ML estimates for materials that may not exist.

ML-r2SCAN predicts that Cu2MoO5 (C2/c) (temperature: 300) has a lattice contribution to the thermal conductivity at 300 K (directional average, single isotope per element, r2SCAN + BTE) of 1.76 W m-1 K-1.
ML-r²SCAN+rVV10 gives RaPdF₆ (R3̄) a lattice contribution to the thermal conductivity at 300 K (directional average, single isotope per element, r2SCAN + BTE) of 2.20 W m-1 K-1.
ML-r2SCAN gives TiRuAl2 (F-43m) (at 300 K) a kL (no isotope scattering) of 10.2 W m-1 K-1.
ML-r²SCAN+rVV10 predicts that SrCuScTe₂Se (Cmcm) has a lattice contribution to the thermal conductivity at 300 K (directional average, single isotope per element, r2SCAN + BTE) of 2.26 W m-1 K-1.
ML-r2SCAN predicts that K2NaUTe4 (P2/m) (temperature: 300) has a lattice contribution to the thermal conductivity at 300 K (directional average, single isotope per element, r2SCAN + BTE) of 1.06 W m-1 K-1.
ML-r²SCAN+U+rVV10 gives Rb₂CuHgCl₆ (Cm) (temp. 300 K) a kL (no isotope scattering) of 0.42 W m-1 K-1.
ML-r²SCAN+rVV10 gives CsK2Co3Te3As4 (P21/c) a lattice contribution to the thermal conductivity at 300 K (directional average, single isotope per element, r2SCAN + BTE) of 0.67 W m-1 K-1.
ML-r²SCAN+rVV10 gives InBSbP (P4₁2₁2) a lattice contribution to the thermal conductivity at 300 K (directional average, single isotope per element, r2SCAN + BTE) of 12.3 W m-1 K-1.
ML-r²SCAN+rVV10 predicts that Zn6Ga7As3SeS9 (P63) has a lattice contribution to the thermal conductivity at 300 K (directional average, single isotope per element, r2SCAN + BTE) of 12.3 W m-1 K-1.
ML-r2SCAN predicts that Y2Mo3S12 (Pba2) (at 300 K) has a kL (no isotope scattering) of 1.06 W m-1 K-1.
ML-r²SCAN+rVV10 gives TeP₃ (P4₁32) (temp. 300 K) a kL (no isotope scattering) of 2.12 W m-1 K-1.
ML-r2SCAN gives Cu₂GeSeS₂ (Imm2) a lattice contribution to the thermal conductivity at 300 K (directional average, single isotope per element, r2SCAN + BTE) of 5.7 W m-1 K-1.
ML-r2SCAN gives aluminum orthoborate (AlBO₃) (R3̄c) a lattice contribution to the thermal conductivity at 300 K (directional average, single isotope per element, r2SCAN + BTE) of 42 W m-1 K-1.
ML-r2SCAN predicts that CsKPdN₂ (P4₁2₁2) (temperature: 300) has a lattice contribution to the thermal conductivity at 300 K (directional average, single isotope per element, r2SCAN + BTE) of 1.49 W m-1 K-1.
ML-r2SCAN gives LaBiO₄ (Cmc2₁) (temp. 300 K) a kL (no isotope scattering) of 2.92 W m-1 K-1.
ML-r²SCAN+rVV10 gives Cs3CoO3 (P21/c) (at 300 K) a kL (no isotope scattering) of 0.73 W m-1 K-1.